Surrogate-model predictions

With ML-estimated r2SCAN+rVV10, we obtain for Rh(111) deposited on Cs2PbCl6(111) (remark: this method failed a lab check: work of separation) a separation work of 1.6 J/m². Calculations on Fm-3m Ag(110) on F-43m TmNiSb(110) with ML-estimated r2SCAN+rVV10 (remark: this method failed a lab check: work of separation) yield a separation work of 1.82 J/m². With ML-estimated r2SCAN+rVV10, we obtain for TaTe2(20-1) deposited on ZrGe(001) a separation work of 0.9 J/m². With ML-estimated r2SCAN+rVV10, we obtain for FePt(101) deposited on Ba3SnO(110) a separation work of 1.13 J/m². Calculations on YGe(001) deposited on tetragonal YSi2(001) with ML-estimated r2SCAN+rVV10 yield a separation work of 1.68 J/m². With ML-estimated r2SCAN+rVV10, we obtain for tetragonal GeO2(100) deposited on La2SiO5(010) a separation work of 0.95 J/m². Calculations on Pb(001) on an orthorhombic perovskite-type LaGaO3(100) substrate with ML-estimated r2SCAN+rVV10 (remark: this method failed a lab check: a work of adhesion's change between two substrates) yield an ideal work of separation (W_sep) of 0.57 J/m². With ML-estimated r2SCAN+rVV10, we obtain for Ni2B(101) deposited on Mo2N(100) a separation work of 3.8 J/m².